Neural-network predictions for materials that may not exist (not first-principles results):

- K3MnNi2H9C9O18 (P6322, No. 182): ML-r²SCAN+U and HSE06 static dielectric constant 5.20
- AgGaOS (I212121, No. 24): ML-r²SCAN static dielectric constant 10.7
- K2Sc3AlO7 (P1, No. 1): ML-r²SCAN static dielectric constant 13.1
- Ba2PtSe (R-3m, No. 166): ML-r²SCANh static dielectric constant 16.5
- Sr3CaGa4Cu4S12 (Cm, No. 8): ML-HSE static dielectric constant 11.7
- Zn2WO5 (C2/c): ML-r²SCAN static dielectric constant 33.3
- RbLi2ZrSnF11 (P-1): ML-PBEsol+U static dielectric constant 6.8
- GdAgTe2 (P-421m): ML-r²SCAN and r²SCAN+rVV10 static dielectric constant 18.2
- Cu2ZnGeCaSe3 (Cm, No. 8): ML-r²SCANh static dielectric constant 16.7
- C19H16N4O (Cc, No. 9): ML-r²SCAN0 static dielectric constant 3.75
- CsHg2AlTe4 (P3121, No. 152): ML-HSEsol static dielectric constant 13.3
- ZnAl2SnN4 (I-42m): ML-r²SCANh static dielectric constant 9.1
- Ba3Ni2O5 (Immm): ML-PBEsol+U static dielectric constant 19.2
- RbPd3O6 (C2/m): ML-r²SCAN static dielectric constant 9.8
- tetragonal NdNbO4: ML-r²SCAN0 static dielectric constant 15.7
- Er2SiO5 (C2/c, No. 15): ML-HSE static dielectric constant 10.6
- CdF2 (Fm-3m): ML-r²SCAN static dielectric constant 8.6
- CdIn3Ga4P5S5 (Cm): ML-r²SCANh static dielectric constant 10.6
- SrCrRhO4 (Pnma, No. 62): ML-r²SCAN static dielectric constant 13.6
- PtSnO4 (P2/c, No. 13): ML-HSE static dielectric constant 11.4
- TiSi (F-43m, No. 216): ML-r²SCAN static dielectric constant 26.3
- Ca2GaNbO6 (Fm-3m): ML-r²SCANh static dielectric constant 41.3
- K2Pb2Se3 (C2/c): ML-r²SCAN and r²SCAN+rVV10 static dielectric constant 20.9
- TlGe4IrSe5S (Cc, No. 9): ML-r²SCAN static dielectric constant 20.9
- Sr2MgBiAs (Cmc21, No. 36): ML-r²SCAN and r²SCAN+rVV10 static dielectric constant 15.2
- SrSi6N8 (Imm2, No. 44): ML-r²SCAN static dielectric constant 12.4
- Na2SnO3 (C2/c): ML-r²SCAN static dielectric constant 9.1
- K8B2BrN4Cl (I4/mmm, No. 139): ML-r²SCAN+rVV10 static dielectric constant 8.1
- Mg3Lu4O9 (R3, No. 146): ML-HSE static dielectric constant 13.5
- ZnAu2(CN)4 (C2/c): ML-r²SCAN static dielectric constant 4.48
- Zn3Ti2Te7 (Cmc21, No. 36): ML-r²SCAN static dielectric constant 29.5
- Be4ZrN4 (P2/c): ML-r²SCAN static dielectric constant 21.0